At the ML-r2SCAN+D3 level, non-crystalline Se-Te-Si-As (40 at.% Te, 13 at.% Si and 5 at.% As, balance Se) (remark: a learned potential made the glass) shows a formation energy of -0.07 eV/atom.
At the ML-r2SCAN+rVV10 level, C8H6FKO3 (space group R3) shows a formation energy of -0.58 eV/atom.
According to ML-RPBE, the Zr3MnC (1 0 4) surface (space group P4/nmm) has an adsorption energy of H by RPBE of -0.99 eV.
According to ML-r2SCAN+rVV10 with HSE06 band edges, hexagonal Mg(0001)/tetragonal CdSnAs2(110) (remark: this method failed a lab check) has an electron barrier of -0.45 eV.
At the ML-r2SCAN+rVV10 level, rhombohedral Ni3Se2(01-12) grown on orthorhombic Ir2Si(010) (remark: this method failed a lab check) shows a work of separation of 2.40 J/m².
According to ML-DFT (r2SCAN), NaLa4Rh6Ga6 (space group Im-3m) has a formation energy of -0.75 eV/atom.
At the ML-DFT (r2SCAN) level, amorphous Hf55Al45 oxynitride with 49% N (remark: a learned potential made the glass) shows a static dielectric constant of 17.9.
At the ML-hybrid DFT (HSE06) level, C14H14N4 (space group P-1) shows an estimated band gap of 3.55 eV.
At the ML model of a learned potential level, amorphous Ge13Ga5Si82 shows a density of 4.00 g/cm³.
At the ML-RPBE level, the Ga2Co5Sn4Pd (1 1 2) surface (space group P-4m2) shows an adsorption energy of N by RPBE of -0.03 eV.
At the ML-hybrid DFT (HSE06) level, Ag2SbSe3 (space group C2/m) shows an estimated band gap of 0.00 eV.
According to ML-r2SCAN+rVV10, trigonal SnS2(0001) grown on tetragonal AgTcO4(001) (remark: this method failed a lab check) has a work of separation of 0.31 J/m².
According to ML-r2SCAN+rVV10 with HSE06 band edges, Bi(0001) on YAlO3(100) (orthorhombic perovskite structure) has an electron barrier of 3.62 eV.
According to ML-DFT (r2SCAN), the (111) surface of La2B3C2 (space group Cmmm) has a work function of 2.45 eV.
At the ML-DFT (r2SCAN) level, Sc2C (space group Fd-3m) shows a resistivity at 300 K of 39.7 μΩ cm.
At the ML-DFT (r2SCAN) level, Zr6Rh5Zn (space group Immm) shows an estimated band gap of 0.00 eV.
At the ML-DFT (r2SCAN) level, Va_{S}^{0} in PdPtS2 (space group P21/c) (S-rich conditions) shows a formation energy of 3.05 eV.
At the ML-DFT (r2SCAN) level, RuAu4Sn (space group P4/mmm) shows a plasma frequency of 5.25 eV.
At the ML-hybrid DFT (HSE06) level, the OsSi2S2 (0 0 1) surface (space group P21/c) (from the bulk band edges) shows an ionization potential of 5.68 eV.
According to ML-DFT (r2SCAN), the (111) surface of Ga2Pt5Ge (space group Cmmm) has a surface energy of 1.19 J/m2.
At the ML-r2SCAN+rVV10 level, non-crystalline Al28.2Ca13.9Ta4.2O28.5N25.3 (remark: a learned potential made the glass) shows a density of 3.68 g/cm³.
According to ML-DFT (r2SCAN), Sr7CuPt2O12 (space group C2) (remark: without LO-TO splitting) has a highest zone-center phonon of 616 cm-1.
At the ML-DFT (r2SCAN) level, the In2Te (10-10) surface (space group P-62m) shows a surface energy of 0.22 J/m2.
According to ML-r2SCAN+rVV10, As3N3Cl3F3 (space group Cmc21) has a hole mass of 4.1 m_e.
According to ML-r2SCAN and r2SCAN+rVV10, BiS2 (space group C2/m) has an electronic permittivity of 11.1.
According to ML-r2SCAN with HSE06's shift, amorphous Si63B37 oxynitride with 8% N (remark: a learned potential made the glass; this method failed a lab check) has an estimated Tauc gap of 6.61 eV.
According to ML-HSE06+SOC, the junction between In0.25Al0.6875Ga0.0625N and GaN, coherently strained to (0001)-oriented GaN (remark: this method failed a lab check) has an electron barrier from the first layer into the second of -0.04 eV.
According to ML-hybrid DFT (HSE06), RbAlGeP2 (space group Pnma) has an estimated band gap of 1.45 eV.
According to ML-r2SCAN with hybrid band edges, AlGaAs2 with an amorphous Sr2Y2O5 overlayer (remark: a learned potential made the glass; this method failed a lab check) has an electron barrier of 0.86 eV.
At the ML-r2SCAN with HSE06's shift level, non-crystalline Bi-Ti-Ga-Ta-O (cation ratio Bi:Ti:Ga:Ta = 38:34:20:8) (remark: a learned potential made the glass; this method failed a lab check) shows an estimated Tauc gap of 3.78 eV.
According to ML-r2SCAN+rVV10, non-crystalline Zr-Ge-La-O (cation ratio Zr:Ge:La = 61:31:8) (remark: a learned potential made the glass) has a formation energy of -3.08 eV/atom.
At the ML-DFT (r2SCAN) level, Y9Cr6TeSe6 (space group P21/m) shows a plasma frequency of 1.56 eV.